Machine-learning estimates, not calculations

## m-hafnium dioxide, ($\mathrm{Sr_{Hf}}$–$\mathrm{Mn_{i}}$) defect complex
ML-HSE results
remark: shallow levels aren't counted
E(0/-1) - E$_{VBM}$: 3.24 eV

## 4H-SiC (space group P63mc), Hf on C's site next to Pt on C's site
ML-HSE results
remark: shallow levels aren't counted
E(+3/+2) - E$_{VBM}$: 0.33 eV

## monoclinic ordered Hf$_{0.5}$Zr$_{0.5}$O$_{2}$ (space group Pc, #7), ($\mathrm{C_{Zr}}$–$\mathrm{Mn_{Zr}}$) defect complex, ordered arrangement of the alloy atoms
ML-estimated HSE results
remark: shallow levels aren't counted
E(+3/+2) - E$_{VBM}$: 0.78 eV